Machine-learning estimates, not calculations

compound	method	interfacial work of separation [J/m2]
TiS2(0001)/ZrSiO4(100)	surrogate r2SCAN+rVV10	0.3